Note: every value here is a machine-learned estimate of the named method's result; none was calculated or measured. Some random noise has been added.

[ML-r2SCAN] The dopant segregation energy (best interface site relative to the semiconductor interior, negative if the interface is preferred) for the TiN (rock salt)/Ge(100) heterointerface hosting an interstitial fluorine atom (remark: an idealized interface) is about -2.8 eV.
The short answer is that the ML-r2SCAN segregation energy (negative when the best interface site is more stable than a site inside the semiconductor) for an extra molybdenum atom between lattice sites at the SiGe(110) face beneath a layer of Pd (remark: an idealized interface) is -2.54 eV.
Using ML-r2SCAN, we find that the interfacial segregation energy for the tantalum interstitial at the interface that Ge(100) forms with ZrNi3 (remark: an idealized interface) is about -2.48 eV.
At the ML-r2SCAN level, the interfacial dopant segregation energy for the N_Si substitutional defect at the interface that Si(100) forms with Au2Ga (remark: an idealized interface) is about -1.7 eV.
What does ML-r2SCAN give for the best-site segregation energy (interface minus semiconductor interior) of silicon on the Ge sublattice at the Ge(100) face beneath a layer of TiZrO4 (remark: an idealized interface; a learned potential made the glass)? about -1.6 eV.
What does ML-r2SCAN give for the interfacial segregation energy of an extra nickel atom between lattice sites in the interfacial region of Lu0.8Nb0.2O1.7/Ge(100) (remark: an idealized interface; a learned potential made the glass)? 0.1 eV.
For an extra titanium atom between lattice sites at the interface between PdIn and Ge(100) (remark: an idealized interface), ML-r2SCAN gives the dopant segregation energy as -1.6 eV.
ML-r2SCAN puts the segregation energy per atom (most stable interface position minus a position inside the semiconductor) for an interstitial tungsten atom at the interface between Re and SiGe(100) (remark: an idealized interface) at -3.11 eV.
Based on ML-r2SCAN, the segregation energy (best interface site versus semiconductor bulk, negative values favour pile-up) for indium occupying one Ge site at the interface of NiSi2 (fluorite type) on Ge(110) (remark: an idealized interface) is estimated at about -0.5 eV.
If ML-r2SCAN is used for substitutional beryllium on the Si site at the interface of Zr2Si (relaxed from COD 2310931) on Si(111) (remark: an idealized interface), the resulting segregation energy (best interface site versus semiconductor bulk, negative values favour pile-up) is -1.7 eV.
The segregation energy per dopant atom that ML-r2SCAN assigns to gallium on a host lattice site in the interfacial region of Y0.8Al0.2O1.5/Si(100) (remark: an idealized interface; a learned potential made the glass) is -0.21 eV.
Using ML-r2SCAN, we find that the bulk-to-interface segregation energy for one oxygen atom in an interstitial position at an interface site in the Ir2Si (Co2Si type)/Si(110) stack (remark: an idealized interface) is -1.2 eV.
The ML-r2SCAN functional places the interface segregation energy (lowest-energy interface site minus semiconductor bulk site) for a single cobalt interstitial at the interface that Si(110) forms with Os (remark: an idealized interface) at about -2.2 eV.
